Approximate values from a learned model for known or invented materials (not simulated directly):

With ML-r²SCAN, we obtain for Ba4Sr3Mg2Zn2 [Imm2] an interband ε2 (1.5 eV) of 13.6.

Calculations on TaMg5Rh4 [P4/mmm] with ML-r²SCAN yield an interband ε2 (1.5 eV) of 22.4.

With ML-r²SCAN, we obtain for Ca2CuPd3Sn4 [P-4m2] an interband ε2 (1.5 eV) of 16.6.

With ML-r²SCAN, we obtain for SrNiZrSi2 [I-4m2] an interband ε2 (1.5 eV) of 17.0.

With ML-r²SCAN, we obtain for NiPd3O4 [Pm-3n] an interband ε2 (1.5 eV) of 13.3.

Calculations on SrPt4Sn12 [Im-3] with ML-r²SCAN yield an interband ε2 (1.5 eV) of 19.4.

With ML-r²SCAN, we obtain for Hf6CoIn2 [P-62m] an interband ε2 (1.5 eV) of 19.9.

Calculations on Ti2Mo6C [Fm-3m] with ML-r²SCAN yield an interband ε2 (1.5 eV) of 35.5.

Calculations on CaAl3Ga2Cu4 [C2/m] with ML-r²SCAN yield an interband ε2 (1.5 eV) of 26.3.

With ML-r²SCAN, we obtain for Pd8Au2In [C2/m] an interband ε2 (1.5 eV) of 27.5.

With ML-r²SCAN, we obtain for La3NiAl10 [Pmmm] an interband ε2 (1.5 eV) of 31.5.

Calculations on Ba2Au4InGe3 [P-4m2] with ML-r²SCAN yield an interband ε2 (1.5 eV) of 17.2.

Calculations on ZrCaCu2Ge4 [I41/amd] with ML-r²SCAN yield an interband ε2 (1.5 eV) of 24.7.

With ML-r²SCAN, we obtain for Ti3Mn3Ga12Ni4 [Pmn21] an interband ε2 (1.5 eV) of 30.8.

With ML-r²SCAN, we obtain for Sr3Mg2Al2 [Immm] an interband ε2 (1.5 eV) of 20.4.

With ML-r2SCAN+rVV10, we obtain for GeCdY2S4 [P2/m] an interband ε2 (1.5 eV) of 3.62.

With ML-r²SCAN, we obtain for Ce2Pd4InSn3 [P-4m2] an interband ε2 (1.5 eV) of 16.7.

With ML-r²SCAN, we obtain for Ir2AgSn [Fm-3m] an interband ε2 (1.5 eV) of 18.8.

Calculations on MgAu2Zn [P4/mmm] with ML-r²SCAN yield an interband ε2 (1.5 eV) of 21.4.

Calculations on Pu2NbGe6Rh12C2 [P6/mmm] with ML-r²SCAN yield an interband ε2 (1.5 eV) of 28.9.

With ML-r2SCAN+rVV10, we obtain for CaCoZnAs [P4/nmm] an interband ε2 (1.5 eV) of 15.7.

Calculations on Ca3Pd2Ag7 [R-3m] with ML-r²SCAN yield an interband ε2 (1.5 eV) of 9.7.

With ML-r²SCAN, we obtain for CrFe2ZnN [P4/mmm] an interband ε2 (1.5 eV) of 21.9.

Calculations on Ba9Hf4Cu7 [I4/mmm] with ML-r²SCAN yield an interband ε2 (1.5 eV) of 16.8.

With ML-r²SCAN, we obtain for GdScCu2Ga2 [P-3m1] an interband ε2 (1.5 eV) of 20.6.

With ML-r²SCAN, we obtain for MoMg2 [Fd-3m] an interband ε2 (1.5 eV) of 29.3.

With ML-r²SCAN, we obtain for La2Pd5Ag4 [Fmmm] an interband ε2 (1.5 eV) of 24.1.

With ML-r²SCAN, we obtain for Ta3InFeGe2Rh3C2 [P21/c] an interband ε2 (1.5 eV) of 27.8.

With ML-r²SCAN, we obtain for Y3K2Sn2 [Immm] an interband ε2 (1.5 eV) of 12.2.

With ML-r²SCAN, we obtain for Os2NiSb [P21/m] an interband ε2 (1.5 eV) of 29.9.

Calculations on LaAu2ZnGa2 [P-3m1] with ML-r²SCAN yield an interband ε2 (1.5 eV) of 20.4.

Calculations on ScCoNiSi3 [I4/mmm] with ML-r²SCAN yield an interband ε2 (1.5 eV) of 19.3.